Machine-learning estimates, not calculations

| Crystal | Functional | Remark | Work of separation W_sep [J/m2] |
|---|---|---|---|
| MgF2 (100) covered by ThRh3 (100) | estimated r2SCAN+rVV10 | this method failed a lab check: work of separation | 0.49 |
| Ca3SiO (100) covered by cubic ZnS (110) | estimated r2SCAN+rVV10 | - | 1.38 |